* Sc3AlTe6 in Cmc2_1: ML-r2SCAN meta-GGA electron effective mass 0.8 m₀
* OsBr6Cl2 in P21/c: ML-r2SCAN+rVV10 electron effective mass 2.3 m₀
* CaLu2Ga2GeO9 in C2/c: ML-r2SCAN+U electron effective mass 0.4 m₀
* Rb4H2IF in P2/m: ML-r2SCAN+rVV10 electron effective mass 0.6 m₀
* Si8H8N2OS in P-1: ML-r2SCAN+rVV10 electron effective mass 1.7 m₀
* KMn(SO4)2 in C2/m: ML-r2SCAN+U electron effective mass 9 m₀
* Zn2NiPaO6 in C2/m: ML-r2SCAN+U electron effective mass 4 m₀
* Gd2UN4 in Pbam: ML-r2SCAN meta-GGA electron effective mass 2.6 m₀
* Rb2Fe2O3 in Cm: ML-r2SCAN+U electron effective mass 0.6 m₀
* K2VCd2Si2RhO11 in P-1: ML-r2SCAN meta-GGA electron effective mass 8 m₀
* Sr2As2S5 in Ima2: ML-r2SCAN+rVV10 electron effective mass 0.4 m₀
* Li4NiTeO6 in C2: ML-r2SCAN meta-GGA electron effective mass 0.6 m₀